Approximate values: calculated results with some random noise added.

Modelling migration of the Sb interstitial in wurtzite GaN (triply positive) (remark: In r2SCAN another form that isn't compact lies up to 0.1 eV below the one that the barrier counts from) with approximate r²SCAN, one finds that the migration barrier within the (0 0 1) plane is 1.4 eV.
Density functional theory with approximate r²SCAN puts the migration barrier within the (0 0 1) plane for Sb migration by the interstitial mechanism in LiTaO3 (R3c, rhombohedral, charge +3) at about 4.1 eV.
The migration barrier along [0 0 1] for migration of the Cu interstitial in zircon-type HfSiO4 (singly positive), according to approximate HSE06, is about 0.10 eV.
In this work, the migration barrier along [0 0 1] for migration of the Co interstitial in rutile GeO2 (doubly positive, unpaired electrons: 1) (remark: By the program's test, r2SCAN's top is a crossing of two electronic states, and not a smooth saddle; If the spin changes on the way, to 3 unpaired electrons, the barrier in r2SCAN could be as low as 0.66 eV; If the spin changes on the way, to 3 unpaired electrons, the barrier in HSE06 could be as low as 0.41 eV) at the approximate r²SCAN level is 1.92 eV.
For Co migration by the interstitial mechanism in WS2 (P63/mmc, bulk 2H, charge 0, unpaired electrons: 1), the migration barrier within the (0 0 1) plane at the approximate HSE06 level of theory is 0.61 eV.
